Properties predicted by machine learning for known or invented materials.

With ML-r2SCAN+rVV10 with HSE06 band edges, we obtain for P-3m1 CaI2(0001) on R-3m Sr3P2O8(01-12) a band offset CBM(CaI2) − CBM(Sr3P2O8) of -2.90 eV.
With ML-r2SCAN+rVV10 with HSE06 band edges, we obtain for Fm-3m CaS(100) on Fd-3m C(110), fit 2 a band offset CBM(CaS) − CBM(C) of -1.87 eV.
Calculations on cubic C (100) grown on BaSiO3 (001) with ML-r2SCAN+rVV10 with HSE06 band edges yield a band offset CBM(C) − CBM(BaSiO3) of 1.39 eV.
With ML-r2SCAN+rVV10 with HSE06 band edges, we obtain for Ca3SnO (110) grown on Rb2O (110), lattice match 3 a band offset CBM(Ca3SnO) − CBM(Rb2O) of 0.45 eV.
Calculations on LiCoO2 (10-14) grown on La2Sn2O7 (100) with ML-r2SCAN+rVV10 with HSE06 band edges yield a band offset CBM(LiCoO2) − CBM(La2Sn2O7) of 0.73 eV.
Calculations on I41/a SrAu2O4(100) on P-3m1 BaMg2Bi2(10-11) with ML-r2SCAN+rVV10 with HSE06 band edges yield a band offset CBM(SrAu2O4) − CBM(BaMg2Bi2) of 0.22 eV.
With ML-r2SCAN+rVV10 with HSE06 band edges, we obtain for ZnO (11-20) grown on ZnTe (110) a band offset CBM(ZnO) − CBM(ZnTe) of -1.32 eV.
Calculations on K2Se (111) grown on BeSe (111)A, lattice match 2 with ML-r2SCAN+rVV10 with HSE06 band edges yield a band offset CBM(K2Se) − CBM(BeSe) of -0.62 eV.